Machine-learning estimates, not calculations

1. monoclinic HfO2, N atom at an interstitial site in charge state -3: ML-estimated HSE06 long-range migration barrier 2.06 eV